# Output of a DFT surrogate (not calculations)

ML-DFT-HSE06 run on Y-Si-Al-O-N glass (cation ratio Y:Si:Al = 44:30:26, N/(N+O) = 0.25) (remark: a learned potential made the glass) finished: estimated bandgap energy with band tails included = 4.30 eV
ML-DFT-HSE06 run on Si–Sb–Te glass (13 at.% Si, 13 at.% Sb and 74 at.% Te) (remark: a learned potential made the glass) finished: estimated E_g excluding tail states = 1.36 eV
ML-DFT-HSE06 run on Al-Sc-O-N glass (cation ratio Al:Sc = 83:17, N/(N+O) = 0.22) (remark: a learned potential made the glass) finished: estimated bandgap energy with band tails included = 4.20 eV
ML-DFT-HSE06 run on Si-Al-O-N glass (cation ratio Si:Al = 56:44, N/(N+O) = 0.32) (remark: a learned potential made the glass) finished: estimated bandgap energy with band tails included = 4.52 eV
ML-r²SCAN+D3 run on amorphous As26Ge8Se41Te25 (remark: a learned potential made the glass) finished: estimated E_g excluding tail states = 1.39 eV
ML-r²SCAN+D3 run on Ga–Si–Se glass (49 at.% Ga, 13 at.% Si and 38 at.% Se) (remark: a learned potential made the glass) finished: estimated E_g excluding tail states = 1.77 eV
ML-r²SCAN+D3 run on As–Sb–Te–Se glass (19 at.% As, 25 at.% Sb, 29 at.% Te and 27 at.% Se) (remark: a learned potential made the glass) finished: estimated E_g excluding tail states = 1.19 eV
ML-DFT-HSE06 run on Si-Hf-Ta-La-O-N glass (cation ratio Si:Hf:Ta:La = 63:18:13:6, N/(N+O) = 0.31) (remark: a learned potential made the glass) finished: estimated bandgap energy with band tails included = 3.79 eV
ML-DFT-r2SCAN run on amorphous Ge40Ta37Y23 oxide (remark: a learned potential made the glass) finished: estimated bandgap energy with band tails included = 3.90 eV
ML-DFT-HSE06 run on Ge–Sb–S glass (17 at.% Ge, 12 at.% Sb and 71 at.% S) (remark: a learned potential made the glass) finished: estimated E_g excluding tail states = 2.76 eV
ML-DFT-HSE06 run on Si0.51La0.42Sc0.07Ox glass (remark: a learned potential made the glass) finished: estimated bandgap energy with band tails included = 5.75 eV
ML-DFT-r2SCAN run on amorphous Ta68As26Ti6 oxide (remark: a learned potential made the glass) finished: estimated bandgap energy with band tails included = 3.45 eV
ML-DFT-r2SCAN run on Ga-Mg-O-N glass (cation ratio Ga:Mg = 56:44, N/(N+O) = 0.36) (remark: a learned potential made the glass) finished: estimated bandgap energy with band tails included = 2.33 eV
ML-DFT-HSE06 run on Mg0.55Al0.26Si0.19Ox glass (remark: a learned potential made the glass) finished: estimated bandgap energy with band tails included = 4.95 eV
ML-DFT-HSE06 run on Si-Mg-Sr-O-N glass (cation ratio Si:Mg:Sr = 85:9:6, N/(N+O) = 0.39) (remark: a learned potential made the glass) finished: estimated bandgap energy with band tails included = 4.40 eV
ML-DFT-r2SCAN run on Mg-Si-O-N glass (cation ratio Mg:Si = 63:37, N/(N+O) = 0.21) (remark: a learned potential made the glass) finished: estimated bandgap energy with band tails included = 3.18 eV